Values estimated by a neural network for real and hypothetical materials:

1. Rh3Pd4Ca4 (space group C2/c): ML-r²SCAN universal anisotropy index 0.55
2. Ni2Mn3AsPSe3 (space group P4mm): ML-r²SCAN universal anisotropy index 0.74
3. Mg6LaSn2 (space group P-62m): ML-r²SCAN universal anisotropy index 0.234
4. BaSi (space group Cmcm): ML-r²SCAN universal anisotropy index 0.69
5. Cu6SnMn2 (space group I4mm): ML-r²SCAN universal anisotropy index 2.58
6. Fe4NiMgS8 (space group F-43m): ML-r²SCAN universal anisotropy index 0.36
7. Ta2PdCu3In2 (space group P-4m2): ML-r²SCAN universal anisotropy index 3.5
8. NiTlGe2 (space group Cmcm): ML-r²SCAN universal anisotropy index 1.25